Estimates from a network trained on simulations for real and hypothetical materials (not calculations)

Rb2TiGe3O9 [P63/m] was studied in ML-HSE06, where its optical permittivity ε_opt equals 3.2.

Within ML-r2SCAN, AgAlTeSe [#9] is found to have an electronic part of the relative permittivity at the r²SCAN level of 6.9.